crystal  symmetry  functional  work function Φ [eV]
CaY₂HfP₄(101) slab  P2/m  ML-r2SCAN meta-GGA  3.68